Surrogate-model predictions

F on Te's site next to Sb on Zn's site in zinc-blende ZnTe was studied in estimated HSE06 (remark: shallow levels aren't counted), where its transition level below conduction band (+1/0) equals 1.35 eV.
W_Ga–V_Ga pair carrying total charge -3 in GaN (wurtzite) was studied in estimated r2SCAN, where its migration barrier equals 2.7 eV.
A single Fe interstitial in the first coordination shell of substitutional P on the O site in hexagonal La2O3 was studied in surrogate HSE06 (remark: shallow levels aren't counted), where its transition level above valence band (-1/-3) equals 5.17 eV.
Within estimated HSE06, Ge replacing an Al atom next to a F interstitial in α-Al2O3 [R-3c] is found to have a binding energy (positive if they attract) (between neutral defects) of 4.66 eV.
Within ML-predicted r2SCAN, S on As moving with a neighbouring V_As with charge 0 in GaAs (zinc-blende) is found to have a rate-limiting migration barrier of 2.54 eV.
Within ML-estimated HSE06, the Zn vacancy in the first coordination shell of the C-on-Zn substitution in B4 ZnO is found to have a binding energy (positive if they attract) (C_Zn(+2) + v_Zn(-2) → C_Zn–v_Zn(0)) of 2.7 eV.
Within estimated HSE06, Sn at a site normally held by W adjacent to Ga at a site normally held by W in 2H-WSe2 [P63/mmc] is found to have a charge-conserving binding energy for Ga_W(-1) + Sn_W(0) → Ga_W–Sn_W(-1) of 0.25 eV.
Within estimated HSE06, interstitial C as a nearest neighbour of Lu occupying one C site in C [Fd-3m] (remark: shallow levels aren't counted) is found to have a ε(+3/+2) above the valence band maximum of 0.51 eV.
A complex of a P atom occupying an O site and a F interstitial in monoclinic HfO2 was studied in surrogate HSE06 (remark: shallow levels aren't counted), where its E_C − ε(+2/0) equals 3.04 eV.
Within ML-estimated HSE06, a complex of In substituting for O and interstitial Na in cubic In2O3 (remark: shallow levels aren't counted) is found to have a position of the +4/+2 level above the VBM of 1.53 eV.
Within ML-estimated HSE06, O substituting for F adjacent to one Li atom in place of a host Ca atom in α-CaF2 is found to have a binding energy of the complex formed via Li_Ca(0) + O_F(+1) → Li_Ca–O_F(+1) of 1.59 eV.
Se on the N site paired with a N vacancy with charge -2 in wurtzite AlN was studied in estimated r2SCAN, where its migration barrier equals 4.99 eV.